# Surrogate-model predictions for real and hypothetical materials

[ML-r²SCAN] Ta₃Co₄Mg [No. 166]: spin polarization ratio at the Fermi energy (absolute value) = 88.9 %
[ML-HSE06 + spin-orbit coupling] interface of MgS₁₋ₓSeₓ (x = 0.75) with GaAs, strained to GaAs (001): estimated energy gap of the second layer = 1.28 eV
[ML-r2SCAN+rVV10] C₁₄H₁₀N₄O₆ [No. 14]: energy separation ΔE to the next valence band = 0.000 eV
[ML-r2SCAN+rVV10] Na₃CdCl₆ [No. 148]: heat of formation with spin-orbit effects included = -1.66 eV per atom